| crystal | method | electron barrier [eV] |
|---|---|---|
| Pd(111)/KTaO3(110) | ML-r2SCAN+rVV10 with HSE06 band edges | 0.2 |